Q: What does ML-r²SCAN+rVV10 with HSE06 band edges give for the hexagonal CdS(10-10)/TlBr(110) heterojunction?
A: The valence offset (film less substrate) is -0.21 eV.

Q: What does an ML model of a dielectric-dependent hybrid+SOC give for the interface of β-Ga0.5Al1.5O3 with β-In0.25Al0.75GaO3 on a (010) β-Al1.5Ga0.5O3 substrate (remark: this method failed a lab check)?
A: The hole barrier from the first layer into the second is -0.21 eV.

Q: What does an ML model of the bands' velocities (r²SCAN, with PBEsol's spin-orbit correction) give for NbW7 (P4/mmm)?
A: The plasma energy in r2SCAN is 6.12 eV.

Task: estimate the ML-r²SCAN+rVV10 with HSE06 band edges result for the SrBi2Ta2O9(100)/Sb2Se3(100) heterojunction.
Answer: valence offset (film less substrate) -2.29 eV

Q: What does ML-r²SCAN+rVV10 give for a (100)-oriented monoclinic Ca3Sc2N4 surface (C2/c, #15)?
A: The ionization energy is 2.61 eV.

Task: estimate the ML-r²SCAN result for a (10-12)-oriented trigonal TiAlSi2 surface (P-3m1, #164).
Answer: work function 4.32 eV

Q: What does ML-HSE06 give for triclinic Bi3Mo(SiO4)6 (P1, #1)?
A: The estimated band gap is 2.00 eV.

Task: estimate the ML-r²SCAN result for Cd3Ta/a-HfSiO4, with 2 interfacial O atoms per nm² (remark: a learned potential made the glass; this method failed a lab check).
Answer: effective work function 4.40 eV

Q: What does ML-r²SCAN+rVV10 give for monoclinic In2H15C17IO7 (P21/m, #11)?
A: The estimated band gap is 2.56 eV.

Task: estimate the ML-r²SCAN result for LaRh/a-HfO2, with 2 interfacial O atoms per nm² (remark: a learned potential made the glass; this method failed a lab check).
Answer: effective work function 3.52 eV

Q: What does ML-r²SCANh give for monoclinic BaBeTe2 (C2/c, #15)?
A: The static dielectric constant is 12.6.

Q: What does ML-r²SCAN give for a (001)-oriented orthorhombic Bi3GaO surface (Cmcm, #63)?
A: The surface energy is 0.20 J/m2.

Task: estimate the ML-r²SCAN+rVV10 result for amorphous GeGaSnOx (Ge:Ga:Sn = 55:30:15) (remark: a learned potential made the glass).
Answer: Young's modulus 76 GPa

Q: What does ML-BEEF-vdW, on RPBE's structures give for the (11-20) surface of SrHf2N3 (P-3m1)?
A: The adsorption energy of O by BEEF-vdW is -1.52 eV.

Task: estimate the ML-r²SCAN+rVV10 result for amorphous HfBaOx (Hf:Ba = 58:42) (remark: a learned potential made the glass).
Answer: Young's modulus 74 GPa

Q: What does ML-r²SCAN give for monoclinic Cs2RbSn2F7 (C2/m, #12)?
A: The mean electron effective mass is 0.89 m_e.